Rough figures, taken from calculations and perturbed at random

4H-SiC [P6_3mc, no. 186], vanadium incorporated on the Si sublattice paired with interstitial H / approximate hybrid DFT (HSE06) / association energy ((vanadium_Si–H_i)²⁺ formed from vanadium_Si¹⁺ + H_i¹⁺, positive = bound): 0.01 eV
ZB InP, Cd incorporated on the In sublattice paired with O incorporated on the P sublattice / approximate hybrid DFT (HSE06) / association energy (neutral pair from neutral constituents, positive = bound): 1.81 eV
quartz-type GeO2, Y incorporated on the Ge sublattice paired with interstitial H / approximate hybrid DFT (HSE06) (remark: Y_Ge can rearrange into a lower defect) / association energy (neutral pair from neutral constituents, positive = bound): 4.98 eV
zinc-blende GaAs, C incorporated on the As sublattice paired with Te incorporated on the As sublattice / approximate hybrid DFT (HSE06) / association energy ((C_As–Te_As)⁰ formed from C_As¹⁻ + Te_As¹⁺, positive = bound): 0.59 eV